Surrogate-model predictions

C (space group Fd-3m), Au substituting for C paired with Mn replacing a C atom by ML-estimated HSE06 => stabilization energy of the pair in Au_C(0) + Mn_C(+1) → Au_C–Mn_C(+1) 4.9 eV
Y3Al5O12, S on the O site paired with a O vacancy [0], garnet by surrogate HSE06 => migration barrier 3.55 eV
wurtzite AlN, C on the Al sublattice with the B_Al substitutional defect as its nearest neighbour by ML-predicted HSE06 => energy lowering upon pairing, B_Al(0) + C_Al(-1) → B_Al–C_Al(-1) 0.93 eV
germanium, nearest-neighbour pair of the Fe_i defect and a single Cd atom replacing Ge by surrogate HSE06 => binding energy (positive if they attract) (between neutral defects) 1.45 eV
In2O3, Mo interstitial in charge state +1, bixbyite by estimated r2SCAN => diffusion barrier 1.41 eV
α-quartz SiO2, interstitial Si paired with one Al atom in place of a host Si atom at nearest-neighbour distance by ML-estimated HSE06 (remark: shallow levels aren't counted) => transition level above valence band (+2/+1) 0.17 eV
HfZrO4 (space group Pc), complex of La replacing a Zr atom and a Cu atom at an interstitial site, an ordered alloy by ML-predicted HSE06 => charge-conserving binding energy for La_Zr(-1) + Cu_i(+1) → La_Zr–Cu_i(0) 0.33 eV
InGaZnO4 (space group P2/m), vanadium migration by the interstitial mechanism, ordered crystalline, charge +2 by estimated r2SCAN => migration barrier 1.09 eV
orthorhombic Si2N2O, I_N-V_O pair by ML-HSE06 (remark: shallow levels aren't counted) => ε(-1/-2) referenced to the valence band edge 5.87 eV
polar orthorhombic HfO2, Ni on Hf's site next to interstitial Fe by ML-estimated HSE06 => binding energy of the complex formed via Ni_Hf(-2) + Fe_i(0) → Ni_Hf–Fe_i(-2) 0.7 eV
TiN (space group Fm-3m), Mn migration by the vacancy mechanism, rock-salt, on N's site, paired with a vacancy of N by surrogate r2SCAN => rate-limiting migration barrier 3.56 eV
Cu2O (space group Pn-3m), interstitial Fe next to interstitial Fe by estimated HSE06 => pair binding energy at total charge +2 -0.12 eV
bixbyite Y2O3, Ga on the O sublattice adjacent to the Zr_Y substitutional defect by ML-predicted HSE06 => E_B (neutral) 2.73 eV
diamond cubic Si (space group Fd-3m), B on Si's site next to interstitial vanadium (V, which isn't a vacancy) by ML-predicted HSE06 => binding energy for p-type limit, E_F = E_v (positive means attraction) 0.96 eV
ZnSe (space group F-43m), interstitial Ge with charge 0, zinc-blende by estimated r2SCAN => migration barrier 0.65 eV
bulk hexagonal BN, nearest-neighbor pair of Zn at a B site and C replacing a N atom by estimated HSE06 (remark: shallow levels aren't counted) => transition level above valence band (+2/+1) 0.64 eV
MgO (space group Fm-3m), N on O's site next to Sb on Mg's site by estimated HSE06 (remark: shallow levels aren't counted) => 0/-1 transition level relative to the CBM (downward) 0.45 eV
α-Al2O3, Be_Al-Mo_Al pair by ML-predicted HSE06 (remark: shallow levels aren't counted) => transition level above valence band (0/-1) 4.89 eV
4H-SiC, Sn substituting for Si immediately neighbouring one Sc atom in place of a host Si atom by ML-HSE06 (remark: shallow levels aren't counted) => ε(0/-1) above the valence band maximum 0.53 eV
zinc-blende GaP (space group F-43m), Re_Ga substitutional defect adjacent to the La-on-Ga substitution by ML-predicted HSE06 => binding energy evaluated at the conduction band's bottom 0.15 eV
zircon, ZrSiO4, Te_O–V_O pair, q = +1 by estimated HSE06 => diffusion barrier 3.79 eV
β-Si3N4, nearest-neighbour configuration of Ti on the Si sublattice and a single In atom replacing Si by surrogate HSE06 (remark: shallow levels aren't counted) => thermodynamic charge transition level (0/-1) from the valence band 0.52 eV
La2O3 (space group P-3m1), vanadium migration by the interstitial mechanism, hexagonal, charge +1 by ML-DFT (r2SCAN) => migration barrier 1.23 eV
2H-WS2 (space group P63/mmc), Nb on W's site next to interstitial Ni by estimated HSE06 => E_B (neutral) 1.25 eV